# ML estimates for possibly hypothetical materials (not calculations)

ML-r²SCAN gives the vanadium manganese carbide VMn₂C₄ (Immm) a CIE 1976 lightness of 76.7.

ML-r²SCAN predicts that Sc₆C₂O₃P (C2/m) has a CIE 1976 lightness of 62.5.

ML-r²SCAN predicts that the zinc germanide Zn₂Ge (Imm2) has a CIE 1976 lightness of 84.4.

ML-r2SCAN+rVV10 predicts that the indium gallium antimonide InGa₆Sb₂₉ (P3m1) has a CIE 1976 lightness of 84.0.

ML-r2SCAN+rVV10 predicts that the praseodymium holmium telluride PrHoTe₂ (R3m) has a CIE 1976 lightness of 56.7.

ML-r²SCAN gives Ca2Cu3AgSn4 (P-4m2) a CIE 1976 lightness of 73.9.

ML-r²SCAN gives intermetallic Cu₃Mo₃Pt₁₄ (C2/m) a CIE 1976 lightness of 86.2.

ML-r2SCAN+rVV10 gives the cesium copper aluminum silicide CsCuAl₃Si (P4/nmm) a CIE 1976 lightness of 74.9.

ML-r2SCAN+rVV10 predicts that Sr2MgBi3Au2 (Cm) has a CIE 1976 lightness of 73.2.

ML-r²SCAN predicts that In5Ga5Sb2 (Pn-3m) has a CIE 1976 lightness of 92.4.

ML-r²SCAN gives intermetallic YbIr₂ (Fd3̄m) a CIE 1976 lightness of 86.7.

ML-r²SCAN gives Ta₂ReSi₂Au₄ (P4mm) a CIE 1976 lightness of 78.1.